Approximate values from a learned model for known or invented materials.

When the (001) surface of ScHfN2 (I41/amd) is calculated with ML-DFT-r2SCAN, the work function is 1.8 eV. When a (011) slab of Co9Ge2Sn (Immm, no. 71) is calculated with ML-DFT-r2SCAN, the work function is 4.5 eV. We ran ML-DFT-r2SCAN on a (11-20) slab of SnNi8Ca3 (R3m, no. 160) and found that its work function is 3.4 eV. We ran ML-DFT-r2SCAN on a (310) slab of Au3Cu7 (C2/m, no. 12) and found that its work function is 4.8 eV.